Properties predicted by machine learning for known or invented materials

ML-r2SCAN+rVV10 with HSE06 band edges run on mercury indium sulfide HgIn2S4 in Fddd, #70, S self-interstitial, growth conditions giving the lowest defect formation energy (remark: further charges may be stable) finished: defect formation energy with EF halfway between the VBM and CBM = 1.07 eV
ML-r2SCAN with HSE06 band edges run on lanthanum copper tin telluride La3CuSnTe7 in P63, #173, Pr on the La site, growth conditions giving the lowest defect formation energy (remark: further charges may be stable) finished: defect formation energy with EF halfway between the VBM and CBM = 0.05 eV